Surrogate-model predictions

Task: estimate the surrogate HSE06 result for niobium on the zinc site beside chlorine in place of one selenium atom in zinc-blende ZnSe.
Answer: fixed-charge binding energy for Cl_Se(+1) + Nb_Zn(-1) → Cl_Se–Nb_Zn(0) 0.83 eV

Q: What does estimated HSE06 give for W on Ge's site next to a vacancy of O in alpha-quartz GeO2 in P3121?
A: The binding energy of the neutral pair is 0.59 eV.

Task: estimate the estimated HSE06 result for substitutional Zn on the Mo sublattice beside an As_S substitution in 2H-MoS2 (remark: shallow levels aren't counted).
Answer: thermodynamic charge transition level (-1/-2) from the valence band 0.97 eV

Task: estimate the ML-HSE06 result for F substituting for Si paired with Ga substituting for Si in 4H-SiC.
Answer: E_B (neutral) 2.55 eV

Task: estimate the ML-predicted HSE06 result for Si substituting for Ga paired with Zr in place of one Ga atom in wurtzite GaN in P63mc.
Answer: binding energy associated with Si_Ga(+1) + Zr_Ga(+1) → Si_Ga–Zr_Ga(+2) -0.38 eV

Q: What does estimated HSE06 give for a complex of a K interstitial and an O interstitial in monoclinic ZrO2 (remark: shallow levels aren't counted)?
A: The +2/+1 charge-state transition energy above the VBM is 0.71 eV.

Task: estimate the surrogate HSE06 result for the V_O defect and the Y_Si substitutional defect on neighbouring sites in sinoite (Si2N2O).
Answer: binding energy of the neutral pair 2.65 eV

Task: estimate the ML-r2SCAN result for Sr migration by the interstitial mechanism in InGaZnO4 in P2/m (ordered crystalline, charge +2).
Answer: migration energy 1.32 eV